Estimates, from a fitted model

For each compound: ML-estimated bulk modulus [GPa]; ML-estimated thermal conductivity k [W/(cm K)]; ML-estimated Debye temperature [kelvin]
SbS is 26.8 0.0144 202
K₂Ag₄Sn₃Br₁₈ is 15.2 0.00392 123
LaGa₀.₁₄Mn₀.₈₆O₃ (Pnma, no. 62) is 140 0.0365 429
BiTeI₀.₂₅Br₀.₇₅ is 22.2 0.0061 133
Sb₀.₀₁Ir₀.₉₉O₂ is 297 0.87 437
sodium pyrosilicate is 61 0.0272 508
P42/mnm Fe1.2Sb0.8O4 is 212 0.176 602
Ca2CO3 is 79 0.0423 449